Formula & Symmetry & System & Theory & Remark & Result \\
\hline
orthorhombic FrNaLaNbO5 & Aem2 & Fr on the Na site, Δμ at the growth limit of lowest defect ΔHf & ML-r2SCAN with HSE06 band edges & further charges may be stable & energy of defect formation with the Fermi level at the gap centre 1.24 eV \\
tetragonal FeAlTe2 & I-42d & Al vacancy defect, Δμ at the growth limit of lowest defect ΔHf & ML-r2SCAN+rVV10 with HSE06 band edges & further charges may be stable & energy of defect formation with the Fermi level at the gap centre 0.71 eV \\
RbTbMo2S8 & P63mc & Rb vacancy, in the growth that favours it most & ML-r2SCAN with HSE06 band edges & further charges may be stable & energy of defect formation with the Fermi level at the gap centre 0.81 eV \\
monoclinic AgSbS2 & C2/c & Ge-for-Sb substitution, Δμ at the growth limit of lowest defect ΔHf & ML-r2SCAN with HSE06 band edges & further charges may be stable & energy of defect formation with the Fermi level at the gap centre 0.48 eV \\
CaGe2O5 & P-1 & N on O's site, in the growth that favours it most & ML-r2SCAN with HSE06 band edges & further charges may be stable & energy of defect formation with the Fermi level at the gap centre 2.74 eV \\
trigonal AgBiS2 & P3121 & Ag vacancy defect, Δμ at the growth limit of lowest defect ΔHf & ML-r2SCAN+rVV10 with HSE06 band edges & further charges may be stable & energy of defect formation with the Fermi level at the gap centre 0.08 eV \\
rhombohedral NaTe4As3 & R-3m & Ni at an interstitial site & an ML model of the study of a defect (r2SCAN, against HSE06's band edges) & further charges may be stable & mid-gap defect formation energy in the most favourable chemical-potential limit 1.06 eV \\
orthorhombic BiScS3 & Fddd & Sc vacancy defect, Δμ at the growth limit of lowest defect ΔHf & ML-r2SCAN+rVV10 with HSE06 band edges & further charges may be stable & energy of defect formation with the Fermi level at the gap centre 1.27 eV \\
hexagonal WSeS & P-6m2 & Rh-for-W substitution, Δμ at the growth limit of lowest defect ΔHf & ML-r2SCAN+rVV10 with HSE06 band edges & further charges may be stable & energy of defect formation with the Fermi level at the gap centre 2.67 eV \\
tetragonal DyPaO4 & I41/amd & Pr-for-Dy substitution, Δμ at the growth limit of lowest defect ΔHf & ML-r2SCAN with HSE06 band edges & further charges may be stable & energy of defect formation with the Fermi level at the gap centre 0.18 eV \\
monoclinic ordered Ta0.5Nb0.5O2 & C2/m & H at an interstitial site & an ML model of the study of a defect (r2SCAN, against HSE06's band edges) & further charges may be stable & mid-gap defect formation energy in the most favourable chemical-potential limit 1.21 eV \\
orthorhombic Sr3WN4 & Pmn21 & Na-for-Sr substitution, Δμ at the growth limit of lowest defect ΔHf & ML-r2SCAN with HSE06 band edges & further charges may be stable & energy of defect formation with the Fermi level at the gap centre 0.88 eV \\